Q: What does ML-DFT-r2SCAN give for the TiSi–AlGaAs2(001) interface?
A: The specific interfacial energy is 0.9 J/m2.